triclinic Co$_{4}$Cu$_{3}$NiGeAs$_{3}$O$_{16}$ [P-1] | ML-r2SCAN+U | bulk modulus: 130 GPa
triclinic C$_{5}$H$_{5}$NIBr [P-1], (100) face | ML-r2SCAN+rVV10 | surface energy σ: 0.1 J/m²
GaP(001) contacted by TiB | ML-r²SCAN | interface energy: 0.8 J/m²
amorphous (SiO$_{2}$)$_{0.684}$(K$_{2}$O)$_{0.191}$(B$_{2}$O$_{3}$)$_{0.125}$ | ML-r²SCAN (remark: a learned potential made the glass) | ε(0): 5.3
amorphous (Ta$_{2}$O$_{5}$)$_{0.32}$(Al$_{2}$O$_{3}$)$_{0.242}$(SiO$_{2}$)$_{0.438}$ | ML-r²SCAN (remark: a learned potential made the glass) | predicted E$_{gap}$ (incl. tail states): 3.7 eV
tetragonal Cs$_{2}$CaScTe$_{2}$As$_{6}$N [I-4] | ML-r2SCAN+rVV10 | m$_{h}$: 1.0 m_e
monoclinic Ba$_{7}$Cu$_{8}$SnO$_{16}$ [Cm] | ML-r2SCAN+U | ΔE$_{f}$: -1.8 eV atom⁻¹
amorphous (HfO$_{2}$)$_{0.57}$(SrO)$_{0.36}$(SiO$_{2}$)$_{0.07}$ | ML-r2SCAN+rVV10 (remark: a learned potential made the glass) | modulus of elasticity in tension: 94 GPa
tetragonal AgCd$_{2}$InSe$_{4}$ [I-42m], Si$_{\mathrm{Cd}}$ defect | ML-r2SCAN+rVV10 with HSE06 band edges (remark: further charges may be stable) | transition level ε(0/+) measured from the VBM: 1.1 eV
monolayer Bi2Se3 on WSi2(110) | ML-r2SCAN+rVV10 with HSE06 band edges (remark: this method failed a lab check) | barrier height Φ$_{Bn}$: -0.7 eV
tetragonal La$_{2}$O$_{2}$Te(101) with a cubic TaN(100) overlayer | ML-r2SCAN+rVV10 with HSE06 band edges (remark: this method failed a lab check) | barrier height Φ$_{Bn}$: 1.1 eV
Sn4GeTe8 [F-43m], neutral Te vacancy, Te-rich | ML-r2SCAN+rVV10 | energy of formation: 0.7 eV
orthorhombic Rb$_{2}$AgAs [Cmcm], V$_{\mathrm{Ag}}$ defect | ML-r2SCAN with HSE06 band edges (remark: further charges may be stable) | transition level ε(0/+) measured from the VBM: 0.5 eV
Ca3MnO6 [R-3] | ML-r²SCAN (remark: without LO-TO splitting) | top zone-centre optical mode: 650 1/cm
MgHg2CuTe4 [I-4], (001) surface | ML-r2SCAN+rVV10 | surface energy σ: 0.4 J/m²
monoclinic Ba$_{2}$Al$_{8}$Ru$_{3}$SeS$_{18}$ [C2/c] | ML-r2SCAN+rVV10, quasi-harmonic to first order | direction-averaged linear expansion coefficient α$_{L}$(300 K) computed with the r2SCAN functional: 8 ppm/K